Surrogate-model predictions

estimated r2SCAN+rVV10 run on C2/m Hf2Te(001) on P63/mcm Ti5Si3(10-10) finished: work of separation = 2.56 J/m²
estimated r2SCAN+rVV10 run on I4/mcm Hf2Ge(101) on I4/mmm WSi2(101) finished: work of separation = 3.53 J/m²
estimated r2SCAN+rVV10 run on cubic SrPd2(111) deposited on tetragonal MnPd(001) finished: work of separation = 2.22 J/m²
estimated r2SCAN+rVV10 run on cubic Mo3Si(100) deposited on tetragonal Fe2B(101) finished: work of separation = 4.06 J/m²
estimated r2SCAN+rVV10 run on rutile IrO2(110) deposited on B27-TiB(001) finished: work of separation = 6.52 J/m²
estimated r2SCAN+rVV10 run on Pnma YScO3(100) on I4mm BaSrTi2O6(100) [perovskite (110)] finished: work of separation = 2.68 J/m²
estimated r2SCAN+rVV10 run on fcc Al(110) deposited on tetragonal Cu2CdGeSe4(001) (remark: this method failed a lab check: work of separation) finished: work of separation = 0.99 J/m²
estimated r2SCAN+rVV10 run on hexagonal Tm(0001) deposited on rhombohedral Ga2O3(0001) (remark: this method failed a lab check: work of separation) finished: work of separation = 3.16 J/m²
estimated r2SCAN+rVV10 run on Ti2N(101)–Zr(0001) interface (remark: this method has passed no lab check, and failed one on pairs that react) finished: work of separation = 3.73 J/m²
estimated r2SCAN+rVV10 run on pyrite-type PdAs2(100) deposited on cubic KCl(100) (remark: this method failed a lab check: work of separation) finished: work of separation = 0.32 J/m²
estimated r2SCAN+rVV10 run on Fm-3m VN(100) on P63/mmc Hf2S(0001) finished: work of separation = 3.92 J/m²
estimated r2SCAN+rVV10 run on cubic PbSe(110) deposited on cubic ZnGa2O4(110) finished: work of separation = 0.86 J/m²
estimated r2SCAN+rVV10 run on Li2CO3(001)–Pt(111) interface (remark: this method failed a lab check: a work of adhesion's change between two substrates) finished: work of separation = 0.55 J/m²
estimated r2SCAN+rVV10 run on hexagonal Mg(0001) deposited on orthorhombic CoAsS(120) (remark: this method failed a lab check: work of separation) finished: work of separation = 1.38 J/m²
estimated r2SCAN+rVV10 run on cubic CoSi2(111) deposited on tetragonal Nb5Se4(110) finished: work of separation = 1.45 J/m²
estimated r2SCAN+rVV10 run on LiF(110)–CuZn(110) interface (remark: this method failed a lab check: a work of adhesion's change between two substrates) finished: work of separation = 0.55 J/m²